Rough figures, taken from calculations and perturbed at random

crystal & case & functional & remark & E(+/−) - E_VBM [eV] \\
\hline
monoclinic hafnium dioxide & hydrogen-magnesium pair (H_i–Mg_Hf) & approximate HSE06 hybrid DFT & the host may rearrange around Mg_Hf–H_i(+1) & 0.81 \\